Machine-learning estimates, not calculations

We ran ML-predicted HSE06 on Be on Hf's site next to interstitial Na in HfSiO4 (I41/amd) (remark: shallow levels aren't counted) and found that its transition level (-/3-) above Ev is 7.18 eV.
We ran ML-HSE06 on an oxygen monovacancy paired with a lithium-on-aluminum substitution in α-aluminum oxide (No. 167) (remark: shallow levels aren't counted) and found that its double acceptor level (-/2-) above Ev is 5.27 eV.
We ran ML-predicted HSE06 on a zinc-on-gallium substitution paired with a silicon-on-nitrogen substitution in wurtzite gallium(III) nitride (remark: shallow levels aren't counted) and found that its double acceptor level (-/2-) above Ev is 2.43 eV.
When a nitrogen-on-oxygen substitution paired with an aluminum-on-silicon substitution in α-quartz silicon dioxide is calculated with ML-predicted HSE06 (remark: shallow levels aren't counted), the double donor level (2+/+) above Ev is 0.9 eV.